Estimates, from a fitted model

For each compound: ML-estimated enthalpy of formation [eV/atom]; ML-estimated bulk modulus K [GPa]
K3TaO4 | -2.5 40.9
GdI4K | -1.6 13.2
AsCu | -0.02 82
Cl6Rb2Ru | -1.5 14.6
Cs2Mo2S7 | -0.9 13.6
Nb5Bi3Sb2O20 | -2.2 92
EuH | -0.53 28.3
CaO6 | -0.8 24.5
Li16.36Ag0.06Si4 | -0.24 28.3
Al2MgSe4 | -1.2 44.3
Cr4Ge6HgTe13 | -0.25 41.2
Br3Co (R-3c, no. 167) | -0.59 19.1
GeMoP | -0.40 174
PrSi4 | -0.35 89
P4Cl5 | -0.56 9.4
OP2Si2 | -1.0 45.9